According to ML-DFT-r2SCAN, orthorhombic AlGeInO₅ (#62) has a formation energy of -2.25 eV atom⁻¹.